# Machine-learning estimates for materials that may not exist

formula, space group, method, estimated energy band gap [eV]
Ba4Nb2O9, "P-6, no. 174", ML-DFT-HSE06, 4.87
Sr8ScTa4Fe3O24, "P2_12_12_1, no. 19", ML-GW (G0W0 from r²SCAN), 2.99
Sc4Se3S3, "P2_1/m, no. 11", ML-DFT-HSE06, 1.58
Ag2BeSnTe4, "P-1, no. 2", ML-DFT-HSE06, 0.79
K3InS3, "C2/m, no. 12", ML-DD-RSH-CAM with spin-orbit coupling, 4.80
SrTiN2, Fd-3m, ML-DFT-HSE06, 1.54
Mg2InAgPo2S2, "P2_12_12_1, no. 19", ML-evGW0, 1.58
RbHfAsSe, "C2/c, no. 15", ML-DD-r²SCANH with spin-orbit coupling, 1.01
K4V5CdRe2S12, "Cm, no. 8", ML-DFT-HSE06, 1.29
FeAu2F8, P21/c, ML-DFT-HSE06, 2.18
Rb3AuH6, "I4/mmm, no. 139", ML-DFT-HSE06, 3.04
AlHfBO5, "P2_1/c, no. 14", ML-G0W0 with spin-orbit coupling, 7.56
Zr3BN5, "P2/m, no. 10", ML-DFT-HSE06, 1.48
CsRaBiTeSe6, "P4_2/mmc, no. 131", an ML model of an optimally tuned hybrid with spin-orbit coupling, 1.03
C32H30Fe2N4O2, P-1, ML-DFT-HSE06, 3.22
La2AlWN5, C2/m, ML-GW (G0W0 from r²SCAN), 2.93